Estimates for ideal, clean interfaces

ML-r2SCAN+rVV10 predicts that Ta2B (211) on top of WP2 (010) has a work of interfacial separation of 3.1 J/m2. ML-r2SCAN+rVV10 predicts that Pm-3m YZn(110) on R-3m Sb2Te2Se(0001) (remark: this method failed a lab check: work of separation) has a work of interfacial separation of 1.7 J/m2. ML-r2SCAN+rVV10 gives LaMg3 (100) on top of LaNi2 (100) a work of interfacial separation of 2.4 J/m2. ML-r2SCAN+rVV10 gives NdSe (100) on top of UO3 (110) (remark: this method failed a lab check: work of separation) a work of interfacial separation of 1.9 J/m2. ML-r2SCAN+rVV10 predicts that P42/mnm CrO2(110) on Fm-3m Mg2Ge(110) (remark: this method failed a lab check: work of separation) has a work of interfacial separation of 2.4 J/m2. ML-r2SCAN+rVV10 gives Nb (100) on top of MoP (10-11) a work of interfacial separation of 4.3 J/m2. ML-r2SCAN+rVV10 gives Pnma Pt3Ge2(100) on Fm-3m NiSi2(111) a work of interfacial separation of 3.3 J/m2. ML-r2SCAN+rVV10 predicts that Ir3Si (101) on top of Ca2Sn (100) (remark: this method failed a lab check: work of separation) has a work of interfacial separation of 2.5 J/m2. ML-r2SCAN+rVV10 predicts that Ni2In3 (01-11) on top of LiGa (111) has a work of interfacial separation of 1.4 J/m2. ML-r2SCAN+rVV10 gives Sb2S3 (100) on top of YF3 (010) a work of interfacial separation of 0.3 J/m2. ML-r2SCAN+rVV10 predicts that TaB2 (0001) on top of ScRh3 (111) has a work of interfacial separation of 5.4 J/m2. ML-r2SCAN+rVV10 predicts that VIr3 (100) on top of BaCu2O2 (001) (remark: this method failed a lab check: work of separation) has a work of interfacial separation of 2.1 J/m2. ML-r2SCAN+rVV10 gives Pm-3m Ni3Ge(110) on R3m NiS(11-20) a work of interfacial separation of 3 J/m2. ML-r2SCAN+rVV10 gives NdCd (100) on top of AuI (001) (remark: this method failed a lab check: work of separation) a work of interfacial separation of 1.5 J/m2. ML-r2SCAN+rVV10 predicts that Ta5B6 (010) on top of YPtSb (110) (remark: this method failed a lab check: work of separation) has a work of interfacial separation of 3 J/m2. ML-r2SCAN+rVV10 gives IrGe4 (0001) on top of MgB2 (0001) a work of interfacial separation of 3.3 J/m2. ML-r2SCAN+rVV10 gives AcH2 (110) on top of Cr3C2 (001) a work of interfacial separation of 1.5 J/m2. ML-r2SCAN+rVV10 predicts that P6/mmm TaB2(0001) on I4/mcm CoSn2(101) has a work of interfacial separation of 3.5 J/m2. ML-r2SCAN+rVV10 predicts that Pd4S (100) on top of SmRh (111) has a work of interfacial separation of 3.6 J/m2. ML-r2SCAN+rVV10 gives R-3c Ni3C(01-12) on R-3 MgTiO3(0001) (remark: this method failed a lab check: work of separation) a work of interfacial separation of 2 J/m2. ML-r2SCAN+rVV10 predicts that LaRh (010) on top of V3Si (110) has a work of interfacial separation of 2.6 J/m2. ML-r2SCAN+rVV10 predicts that P4/mmm CoPt(100) on Fm-3m PbF2(111) (remark: this method failed a lab check: work of separation) has a work of interfacial separation of 1 J/m2. ML-r2SCAN+rVV10 predicts that LaSn3 (100) on top of Pb (110) has a work of interfacial separation of 1.2 J/m2. ML-r2SCAN+rVV10 gives C2/m TaSb2(10-1) on Cmcm NbB(001) a work of interfacial separation of 1.9 J/m2.